Output of a DFT surrogate (not simulated directly).

Task: estimate the ML-r²SCAN result for a-CoAlSc (atomic ratio Co:Al:Sc = 76:14:10) (remark: a learned potential made the glass).
Answer: formation energy -0.07 eV/atom

Q: What does ML-r²SCAN+rVV10 give for triclinic C5H6KFN4O6 (space group P-1, No. 2)?
A: The hole mass is 18.6 m_e.

Q: What does ML-r²SCAN+rVV10 with HSE06 band edges give for Bi on Au's site in Rb3Au3Bi2 (space group R-3m) (remark: further charges may be stable)?
A: The transition level above valence band (+1/0) is 0.39 eV.

Task: estimate the ML-r²SCAN result for amorphous Sb78Y8Sr7Al7 oxide (remark: a learned potential made the glass).
Answer: formation energy -2.08 eV/atom

Q: What does ML-r²SCAN give for the (112) facet of tetragonal intermetallic SrAg2Pd2 (space group I4/mmm, No. 139)?
A: The surface energy is 0.94 J/m².

Q: What does ML-HSE06 + SOC give for the GaAsSb (68.75% Sb)/GaAsP (18.75% P) heterojunction on GaSb(001) (remark: this method failed a lab check)?
A: The electron barrier from the first layer into the second is -0.27 eV.

Task: estimate the ML-r²SCAN result for trigonal intermetallic Ca3Ga4IrPt (space group P3m1, No. 156).
Answer: shear modulus 31.9 GPa

Task: estimate the ML-HSEsol result for PbAu4I5 (space group C2221).
Answer: electronic permittivity 6.11

Q: What does ML-r²SCAN with HSE06's shift give for non-crystalline GeSiTeSe (atomic ratio Ge:Si:Te:Se = 45:17:24:14) (remark: a learned potential made the glass; this method failed a lab check)?
A: The predicted Tauc gap is 0.65 eV.

Task: estimate the ML-r²SCAN+U result for SrV(CO4)2 (space group C2).
Answer: predicted band gap 1.58 eV

Task: estimate the ML-r²SCAN result for monoclinic LiCr5S8 (lithium chromium sulfide) (space group C2/m, No. 12) (calculated at 300 K).
Answer: isotopically pure lattice thermal conductivity 6.5 W/(m K)

Task: estimate the ML model of a learned potential result for non-crystalline GeSiS (atomic ratio Ge:Si:S = 16:19:65).
Answer: density 2.04 g/cm³